1. (100)-oriented MnZrHf4Sb2 surface (space group I4/mcm, No. 140): an ML model of the study of adsorption in HSE06+D4 (starting from r2SCAN's structures) adsorption energy of S by HSE06+D4 -3.66 eV
2. germanium-silicon-sulfur glass (32 at.% Ge, 28 at.% Si and 40 at.% S): an ML model of a learned potential density 2.84 g/cm³